Estimated by a model fitted to DFT

| crystal | functional | remark | work of separation [J/m²] |
|---|---|---|---|
| L10 MnPt(001)/cubic Pd13Te3(100) | estimated r2SCAN+rVV10 | - | 3.47 |
| cubic YSe(100)/orthorhombic ScAlN2(010) [wurtzite (10-10)] | estimated r2SCAN+rVV10 | this method failed a lab check: work of separation | 1.42 |
| orthorhombic YFeO3(100)/orthorhombic CaTiO3(100) | estimated r2SCAN+rVV10 | - | 3.16 |
| P-3m1 HfS2(0001) on Immm Rb2PtS2(011) | estimated r2SCAN+rVV10 | - | 0.45 |
| tetragonal HfO2(001)/chalcopyrite CuBS2(101) | estimated r2SCAN+rVV10 | - | 0.8 |
| Pnma TiSi(001) on P41212 TeO2(110) | estimated r2SCAN+rVV10 | this method failed a lab check: work of separation | 2.35 |
| R-3m RbNdO2(0001) on P63/mmc MnTe(0001) | estimated r2SCAN+rVV10 | - | 0.37 |
| cubic RuAl(100)/hexagonal ZrB2(10-11) | estimated r2SCAN+rVV10 | - | 5.59 |
| R-3m Ti5Al2C3(0001) on R-3m NaYS2(10-14) | estimated r2SCAN+rVV10 | this method failed a lab check: work of separation | 1.58 |
| WC-type MoP(10-11)/rhombohedral KErTe2(10-11) | estimated r2SCAN+rVV10 | this method failed a lab check: work of separation | 0.9 |
| orthorhombic ScGe(001)/tetragonal TaO2(100) | estimated r2SCAN+rVV10 | - | 2.02 |
| trigonal MgBr2(0001)/hexagonal GaN(0001)A | estimated r2SCAN+rVV10 | - | 0.15 |
| Pnnm In4Se3(010) on Fm-3m HfO2(111) | estimated r2SCAN+rVV10 | - | 0.24 |
| half-Heusler LiAlSi(110)/cubic GeTe(110) | estimated r2SCAN+rVV10 | - | 1.09 |
| cubic YH2(111)/rhombohedral CdCl2(0001) | estimated r2SCAN+rVV10 | this method failed a lab check: work of separation | 0.61 |
| delafossite PtCoO2(01-12)/orthorhombic PtGe2(110) | estimated r2SCAN+rVV10 | - | 1.55 |